Q: What does ML-r2SCAN+rVV10 give for Ta2AgF12 in bilayer form (remark: this method failed a lab check)?
A: The reversible work of separation per unit interface area is 0.259 J/m^2.

Task: estimate the ML-r2SCAN+U result for Ni2AlO2(BO3) (Pbam).
Answer: modulus of elasticity in shear 100 GPa

Q: What does ML-r2SCAN+rVV10 with HSE06 band edges give for P-3m1 BaMg2As2(0001) on P42/mnm GeO2(110)?
A: The band offset VBM(BaMg2As2) − VBM(GeO2) is 3.38 eV.

Task: estimate the ML-r2SCAN result for Ca3Mg2Be3O8 (Pm).
Answer: estimated E_gap 4.68 eV